According to ML-r2SCAN meta-GGA, Ti$_7$Be$_{15}$SiGe$_7$WO$_{48}$ (R3) has a shear modulus of 110 GPa.
At the ML-r2SCAN meta-GGA level, Al$_2$CoNb (P4/mmm) shows a shear modulus of 103 GPa.
At the ML-r2SCAN meta-GGA level, W$_2$TaAl (P4/mmm) shows a shear modulus of 96 GPa.
According to ML-DFT (PBEsol), W$_4$Hf$_8$O$_3$ (C2/m) has a shear modulus of 100 GPa.
At the ML-r2SCAN meta-GGA level, Ag8TeSe3 (I4/mmm) shows a shear modulus of 11.6 GPa.
At the ML-r2SCAN meta-GGA level, PtPdNiMn (R$\bar{3}$m) shows a shear modulus of 76 GPa.
At the ML-r2SCAN meta-GGA level, TcCoO$_3$ (R$\bar{3}$) shows a shear modulus of 70 GPa.
According to ML-r2SCAN meta-GGA, SrY10Al2In4Rh (Pmma) has a shear modulus of 33.5 GPa.
According to ML-r2SCAN meta-GGA, Tl$_3$Rh$_2$NiY$_3$ (P6$_3$mc) has a shear modulus of 30.5 GPa.
At the ML-r2SCAN+U level, SrLaGe$_3$RuO$_{10}$ (R3) shows a shear modulus of 46.9 GPa.
According to ML-r2SCAN+U, CrMo$_3$P$_6$O$_{24}$ (P1) has a shear modulus of 42.1 GPa.
According to ML-HSE06 hybrid DFT, ordered MnGa$_{0.5}$Al$_{0.5}$As$_2$S$_8$ (C2) has a shear modulus of 12.2 GPa.
At the ML-r2SCAN meta-GGA level, Zr4GeAsSe2 (P2/m) shows a shear modulus of 60 GPa.
At the ML-r2SCAN meta-GGA level, PaTaO₅ (C2/c) shows a shear modulus of 81 GPa.
At the ML-r2SCAN meta-GGA level, Ti$_2$ON$_2$ (P$\bar{3}$c1) shows a shear modulus of 109 GPa.
According to ML-r2SCAN meta-GGA, PdNi$_2$Ga$_6$Sc$_{18}$ (P2/m) has a shear modulus of 42.7 GPa.